# Predictions of a model fitted to DFT for possibly hypothetical materials

ML-r2SCAN+rVV10 run on Hg8Sb12I3Br in C2/c finished: valence-band separation Ev1 − Ev2 = 0.031 eV
ML-r2SCAN run on monoclinic Sm4Pd3S12 in C2, monoclinic finished: valence-band separation Ev1 − Ev2 = 0.031 eV